Properties predicted by machine learning for materials that may not exist (not first-principles results):

Compound, Functional, Remark, Reversible work per unit area to separate the interface into two free surfaces [J/m²]
Fe(110)/ReB₂(112̄0), ML-r2SCAN+rVV10, this method failed a lab check, 5.22